Surrogate-model predictions

4H-SiC, oxygen atom at an interstitial site beside platinum on the carbon site by estimated HSE06 → neutral complex dissociation energy 1.5 eV
hexagonal BN, complex of a single C atom replacing N and the Mn_i defect at nearest-neighbour separation by ML-predicted HSE06 → binding energy of the pair in charge state +2 1.61 eV
rock-salt MgO, Cr_i interstitial beside a F atom occupying an O site by estimated HSE06 → binding energy (positive if they attract) (between neutral defects) 0.69 eV
β-Ga2O3, 1NN complex of a vacant O site with an extra Ga atom between lattice sites by ML-HSE06 → pair binding energy (v_O(+2) + Ga_i(+3) → v_O–Ga_i(+5)) -1.46 eV
monoclinic HfO2, substitutional Be on the Hf sublattice next to Mg at a Hf site by surrogate HSE06 → binding energy of the pair in charge state -4 -0.53 eV
monoclinic ZrO2 (P21/c), 1NN complex of Ge occupying one Zr site with interstitial K by estimated HSE06 → neutral-state association energy 1.88 eV
alpha-quartz SiO2 (P3221), yttrium atom occupying a silicon site beside phosphorus on the oxygen site by ML-HSE06 → charge-neutral pair binding energy 3.41 eV
silicon, interstitial Na beside As substituting for Si by surrogate HSE06 → binding energy of the pair in charge state 0 0.09 eV
anatase TiO2, F_O-La_Ti pair by ML-HSE06 → fixed-charge binding energy (q = +1) 0.12 eV
cubic In2O3, Mg substituting for In immediately neighbouring Mn substituting for In by estimated HSE06 → charge-neutral pair binding energy 1.21 eV
zinc-blende InP, 1NN complex of Se at a site normally held by P with substitutional Re on the In site by ML-predicted HSE06 → complex binding energy with E_F at the valence band's top -0.78 eV
B3 AlAs, complex of the Se-on-As substitution and Ba at a site normally held by Al at nearest-neighbour separation by ML-estimated HSE06 → fixed-charge binding energy (q = +2) 0.15 eV
bixbyite Y2O3, nearest-neighbour pair of Cu at a site normally held by Y and Sn substituting for Y by surrogate HSE06 → binding energy of the complex formed via Cu_Y(-1) + Sn_Y(+1) → Cu_Y–Sn_Y(0) 0.68 eV
hexagonal GaN, Lu on Ga's site next to interstitial H by ML-estimated HSE06 → binding energy (Fermi level at the conduction band's bottom) 0.58 eV
θ-Al2O3, complex of Al replacing an O atom and a Ge atom occupying an Al site by surrogate HSE06 → binding energy (positive if they attract) (between neutral defects) 3.73 eV
zircon-type HfSiO4, defect pair of a B dopant on a Hf site and an interstitial vanadium atom by ML-estimated HSE06 hybrid DFT → binding energy E_b (positive means attraction) for (B_Hf-vanadium_i)⁺² from B_Hf⁻¹ + vanadium_i⁺³ 3.77 eV
diamond-cubic Ge (Fd-3m), Cu_i-O_i complex by surrogate HSE06 → binding energy (positive if they attract) (Fermi level at mid-gap) 0.25 eV
3C-GaP, nearest-neighbour pair of a single Ni atom replacing Ga and substitutional Ge on the Ga site by ML-estimated HSE06 → pair binding energy for a Fermi level at mid-gap 0.31 eV
hexagonal La2O3, F substituting for O next to Zr substituting for La by surrogate HSE06 → neutral binding energy 0.58 eV
β-Si3N4 (P63/m), hafnium replacing a silicon atom paired with substitutional lithium on the silicon sublattice by ML-estimated HSE06 → neutral complex dissociation energy 0.71 eV
wurtzite AlN, single Cl atom replacing N in the first coordination shell of B occupying one Al site by estimated HSE06 → defect-pair binding energy for B_Al(0) + Cl_N(0) → B_Al–Cl_N(0) 1.57 eV
crystalline InGaZnO4, with Ga and Zn ordered in rows, complex of a Nb_Zn substitution and zirconium on the indium site by estimated HSE06 → binding energy when E_F lies at mid-gap -0.6 eV
2H-WS2, C_S-P_S pair by ML-predicted HSE06 → complex binding energy, C_S(0) + P_S(-1) → C_S–P_S(-1) 0.56 eV
zinc-blende CdTe, nearest-neighbor pair of lanthanum on the cadmium site and indium at a cadmium site by ML-predicted HSE06 → equilibrium binding energy at mid-gap -0.21 eV